However they are worded, all statements below give machine-learned estimates of the named method's results, not calculations or measurements. Some random noise has been added.

The estimated r2SCAN result for the dopant segregation energy (positive if the dopant prefers the semiconductor interior to every interface site) of a single Ga atom replacing Si at the Si(001) face beneath a layer of CuSe2 (remark: an idealized interface) is about -1.0 eV.
In this work, the interface segregation energy for the Fe interstitial at the plane of contact between V and Si(110) (remark: an idealized interface) at the estimated r2SCAN level is about -2.73 eV.
In estimated r2SCAN, the interfacial dopant segregation energy associated with Sb at a site normally held by Si sitting between the Mo8P5 film and the Si(111) surface (remark: an idealized interface) is -1.35 eV.
Estimated r2SCAN predicts the bulk-to-interface segregation energy for the In-on-Si substitution at the buried interface of Ir2Si (Co2Si type)-covered Si(110) (remark: an idealized interface) to be -1.5 eV.
Evaluating the solute segregation energy (energy with the dopant at its preferred interface site less that with it in the semiconductor) for an extra Ni atom between lattice sites at the interface between amorphous HfO1.22N0.52 and SiGe(001) (remark: an idealized interface; a learned potential made the glass) with estimated r2SCAN gives -0.5 eV.
If estimated r2SCAN is used for Sn substituting for Ge at the plane of contact between Y3Si5 (AlB2 type with ordered vacancies) and Ge(111) (remark: an idealized interface), the resulting segregation energy is 0.11 eV.
